These calculated values have been blurred a little, so none is exact.

With exchange and correlation described by approximate DFT (r2SCAN), the energy change on moving the impurity from the main interface site to a substitutional site in the first silicon atomic layer for Te in place of Ge or Si at the interface of Ge on Si(110) (1.59×10¹⁴ per cm²) is 0.23 eV.
If you need the E_rel (Ge site, Si0.75Ge0.25 interior, main interface site = 0) for an interfacial As_Ge or As_Si defect in the Si0.75Ge0.25/Si(001) heterostructure (sheet concentration of 1.69×10¹⁴ atoms/cm²) (remark: the alloy is an ordered stand-in), approximate DFT (r2SCAN) gives -0.02 eV.
Evaluating the energy at the substitutional site in the second Si atomic layer relative to the main interface site for Se in place of Ge or Si at the interface of Si0.5Ge0.5 on Si(110) (1.19×10¹⁴ per cm²) (remark: the alloy is an ordered stand-in) with approximate DFT (r2SCAN) gives about 0.04 eV.
Going by approximate DFT (r2SCAN), the E_rel (Al site, AlAs interior, main interface site = 0) for B replacing Al or Ga at the interface of AlAs grown on GaAs(001) (sheet concentration of 1.56×10¹⁴ atoms/cm²) should be 0.17 eV.
In approximate hybrid DFT (HSE06), the energy of an interstitial in bulk Si0.5Ge0.5 relative to the main interface site associated with an interstitial sodium impurity at the film-substrate interface of Si0.5Ge0.5 on Si(110) (sheet concentration of 1.19×10¹⁴ atoms/cm²) (remark: the alloy is an ordered stand-in) is about 0.05 eV.
If you need the energy to move the dopant from the main interface site to the Ge site in the third atomic layer of Si0.25Ge0.75 for substitutional S on Ge or Si sites at the Ge/Si0.25Ge0.75(001) interface (sheet concentration of 1.59×10¹⁴ atoms/cm²) (remark: the alloy is an ordered stand-in), approximate DFT (r2SCAN) gives about 0.02 eV.
System: Si0.5Ge0.5 on Ge(001) with a substitutional Tl impurity (Ge or Si site) at the interface (sheet concentration of 1.55×10¹⁴ atoms/cm²) (remark: the alloy is an ordered stand-in); functional: approximate DFT (r2SCAN); energy at the substitutional site in the second Ge atomic layer relative to the main interface site: 0.02 eV.
At the approximate DFT (r2SCAN) level, the energy change on moving the impurity from the main interface site to the As site in the 7th atomic layer of GaAs for C in place of As at the interface of Al0.5Ga0.5As on GaAs(001) (1.56×10¹⁴ per cm²) is 0.22 eV.
Checked the approximate hybrid DFT (HSE06) energy change on moving the impurity from the main interface site to a substitutional site in the first silicon atomic layer for Pb in place of Ge or Si at the interface of Si0.5Ge0.5 on Si(001) (1.69×10¹⁴ per cm²) (remark: the alloy is an ordered stand-in) and got about 0.0 eV.
For the energy for Ge-site substitution in the second Si0.75Ge0.25 atomic layer with respect to the main interfacial site for an interfacial Al_Ge or Al_Si defect in the Si0.75Ge0.25/Si(110) heterostructure (sheet concentration of 1.19×10¹⁴ atoms/cm²) (remark: the alloy is an ordered stand-in), the approximate DFT (r2SCAN) value is 0.01 eV.
The E_rel (Al site, In0.5Al0.5As interior, main interface site = 0) that approximate DFT (r2SCAN) assigns to B in place of Al, Ga or In at the interface of In0.5Al0.5As on In0.5Ga0.5As(001) (1.44×10¹⁴ per cm²) is about 0.11 eV.
System: interstitial bromine at the interface of silicon grown on (001)-oriented Si0.75Ge0.25 (sheet concentration of 1.66×10¹⁴ atoms/cm²) (remark: the alloy is an ordered stand-in); functional: approximate DFT (r2SCAN); energy of an interstitial in bulk Si0.75Ge0.25 relative to the main interface site: -0.1 eV.
The approximate hybrid DFT (HSE06) functional places the energy at the substitutional site in the second Ge atomic layer relative to the main interface site for Si0.5Ge0.5 on Ge(001) with a substitutional Be impurity (Ge or Si site) at the interface (sheet concentration of 1.55×10¹⁴ atoms/cm²) (remark: the alloy is an ordered stand-in) at about 0.1 eV.
